Within ML-r²SCAN+rVV10, Cmce LaOS(110) on P-6m2 MoP(10-11) (remark: this method failed a lab check) is found to have an ideal work of separation (W_sep) of 1.5 J m-2.
La6Ir4O12Te3 (space group Fd-3m) (at 300 K) was studied in ML-r²SCAN, where its phonon thermal conductivity of the isotopically pure crystal equals 4 W/(m K).
Within ML-r²SCAN, Mn3RuLa4 (space group #139) is found to have a plasma frequency of 2.5 eV.
Within ML-r²SCAN+U+rVV10, CdNa2KCl6 (space group #1) is found to have a predicted band gap of 0.6 eV.
a film of tetragonal Nb3Si(100) on orthorhombic IrSi(011) was studied in ML-r²SCAN+rVV10 (remark: this method failed a lab check), where its ideal work of separation (W_sep) equals 4.1 J m-2.
Within ML-r²SCAN, Tm2O2TiN2 (space group #164) is found to have a high-frequency dielectric constant of 7.2.
a-Mo80Ti12Ta8 was studied in ML-r²SCAN (remark: a learned potential made the glass), where its volumetric mass density equals 9.9 g cm⁻³.
Within ML-r²SCAN, SiO2/HfO2 (amorphous, oxide dipole layer with Ba/Ga = 75/25) (remark: a learned potential made the glass; this method failed a lab check; the HfO2 is largely crystalline) is found to have a change in threshold voltage of -1.06 V.
Within ML-r²SCAN, Rh9Ir3Mn8 (space group #42) is found to have an orientation-averaged linear expansion coefficient α(300 K) of 10 ×10⁻⁶ K⁻¹.
Within ML-r²SCAN, K3AsN2O6 (space group #2) is found to have a hole effective mass of 18 m_0.
A N substitutional on S (NS) in TiCuNaS3 (space group #62) was studied in ML-HSE06 (remark: further charges may be stable), where its (1+/0) charge transition level above the VBM equals 0.1 eV.
Within ML-r²SCAN, a neutral Pd vacancy in ScZnPd2 (space group R32) (Pd-rich) is found to have a defect formation enthalpy ΔHf of 1.6 eV.